Learned estimates of DFT results for real and hypothetical materials:

Calculations on Ni8RuAs2 (Cm) with ML-r2SCAN meta-GGA yield a ρ0λ product of 16 ×10⁻¹⁶ Ω m².
With ML-r2SCAN meta-GGA, we obtain for La2IrCo (Fm-3m) an elastic constant C11 of 121 GPa.
With ML-r2SCAN+rVV10, we obtain for SbAuSe (Cmmm) a R(650 nm) of 60 %.
With ML-r2SCAN+rVV10 with HSE06 band edges, we obtain for Pmmn Ag3Sn(100) on Pnma BaCO3(100) (remark: this method failed a lab check) a hole barrier height of 3.2 eV.